compound	functional	remark	effective work function [eV]
CaCu in contact with a-Al2O3	ML-r2SCAN	a learned potential made the glass; this method failed a lab check	3.3
crystalline WZrN2 on amorphous ZrO2	ML-r2SCAN	a learned potential made the glass; this method failed a lab check	4.2
crystalline Pt3Ru in contact with a-ZrO2	ML-r2SCAN	a learned potential made the glass; this method failed a lab check	5.1
Cd3Ta in contact with a-ZrO2	ML-r2SCAN	a learned potential made the glass; this method failed a lab check	3.9
Zr3Si in contact with a-ZrO2	ML-r2SCAN	a learned potential made the glass; this method failed a lab check	3.7
VW in contact with a-HfO2	ML-r2SCAN	a learned potential made the glass; this method failed a lab check	3.8
Nb3Y in contact with a-ZrO2	ML-r2SCAN	a learned potential made the glass; this method failed a lab check	3.6
largely disordered Pt3La on amorphous Al2O3 with 7 O/nm² between them	ML-r2SCAN	a learned potential made the glass; this method failed a lab check	5.0
W3Al in contact with a-ZrO2, interfacial oxygen 4.5 nm⁻²	ML-r2SCAN	a learned potential made the glass; this method failed a lab check	4.0
crystalline NiTa in contact with a-HfSiO4, interfacial oxygen 7 nm⁻²	ML-r2SCAN	a learned potential made the glass; this method failed a lab check	4.7
Sb3Ni in contact with a-ZrO2	ML-r2SCAN	a learned potential made the glass; this method failed a lab check	4.7
largely disordered Al3Zr in contact with a-ZrO2, interfacial oxygen 7 nm⁻²	ML-r2SCAN	a learned potential made the glass; this method failed a lab check	3.5
InCa in contact with a-ZrO2	ML-r2SCAN	a learned potential made the glass; this method failed a lab check	3.5
V3Al in contact with a-Al2O3	ML-r2SCAN	a learned potential made the glass; this method failed a lab check	3.8
crystalline AuNb in contact with a-ZrO2, interfacial oxygen 4.5 nm⁻²	ML-r2SCAN	a learned potential made the glass; this method failed a lab check	4.2
crystalline TiRe on amorphous ZrO2 with 4.5 O/nm² between them	ML-r2SCAN	a learned potential made the glass; this method failed a lab check	3.9
largely disordered ScOs in contact with a-HfO2	ML-r2SCAN	a learned potential made the glass; this method failed a lab check	3.7
ReSi in contact with a-HfSiO4, interfacial oxygen 7 nm⁻²	ML-r2SCAN	a learned potential made the glass; this method failed a lab check	4.8
crystalline AuMo in contact with a-Al2O3	ML-r2SCAN	a learned potential made the glass; this method failed a lab check	4.6
crystalline MoTaN2 in contact with a-ZrO2, interfacial oxygen 2 nm⁻²	ML-r2SCAN	a learned potential made the glass; this method failed a lab check	4.0
CaGa in contact with a-Al2O3, interfacial oxygen 4.5 nm⁻²	ML-r2SCAN	a learned potential made the glass; this method failed a lab check	3.4
AuZr in contact with a-HfO2, interfacial oxygen 7 nm⁻²	ML-r2SCAN	a learned potential made the glass; this method failed a lab check	3.9
crystalline MoZrC2 in contact with a-SiO2	ML-r2SCAN	a learned potential made the glass; this method failed a lab check	3.9
Nb3Mo in contact with a-Al2O3	ML-r2SCAN	a learned potential made the glass; this method failed a lab check	3.9